# Properties predicted by machine learning (not first-principles results)

Q: What does ML-r2SCAN give for orthorhombic Zr-Co-Sn-Ru compound Zr30Co3Sn2Ru10 (space group Amm2)?
A: The magnetization M is 0.00 Bohr magnetons per atom.

Task: estimate the ML-r2SCAN+rVV10 shifted to the HSE06 gap result for Be10H9Cl2O3Ca (space group P-1).
Answer: theoretical maximum power conversion efficiency of a 0.5 μm thick solar cell from direct absorption 4 %

Task: estimate the ML-HSE06 result for monoclinic Rb3Co(CN)6 (rubidium hexacyanocobaltate(III)) (space group P21/c).
Answer: electronic contribution to the polarizability 22 Å³ per formula unit

Q: What does ML-r2SCAN+U give for orthorhombic magnesium iron indium oxide (Mg2FeInO5) (space group Imma)?
A: The maximum spin moment within an atomic sphere is 4.0 Bohr magnetons.

Task: estimate the ML-r2SCAN result for rhombohedral ZnZrF6 (zinc hexafluorozirconate) (space group R-3).
Answer: infrared intensity IIR of the strongest IR-active phonon 1416 km/mol

Q: What does ML-r2SCAN+rVV10 give for hexagonal bismuth manganese telluride (Bi6MnTe2) (space group P-62m)?
A: The d ln μ/d ln V of the magnetic moment μ is 0.5.

Q: What does ML-r2SCAN+rVV10 shifted to the HSE06 gap give for monoclinic Ge16Te12SeS3 (space group Pm)?
A: The direct contribution to the absorption coefficient at 589 nm is 80 per μm.

Q: What does ML-r2SCAN+rVV10 with HSE06 band edges give for CuGaSe2(101) (I-42d) with a La2O2S(0001) (P-3m1) overlayer?
A: The conduction band offset Ec(La2O2S) − Ec(CuGaSe2) is 1.6 eV.